Surrogate-model predictions

[ML-r²SCAN+rVV10] orthorhombic CoGe2(110)/4H SiC(0001)A junction (remark: this method failed a lab check: work of separation): ideal work of separation (W_sep) = 3.94 J/m²
[ML-r²SCAN+rVV10] cubic Li2AgSb(110)/tetragonal MgH2(110) junction: ideal work of separation (W_sep) = 0.98 J/m²
[ML-r²SCAN+rVV10] Pm-3m CoAl(111) on P63/m Nb3S4(10-10): ideal work of separation (W_sep) = 2.65 J/m²
[ML-r²SCAN+rVV10] tetragonal Ta2B(211)/hexagonal Nb2GaC(0001) junction: ideal work of separation (W_sep) = 5.38 J/m²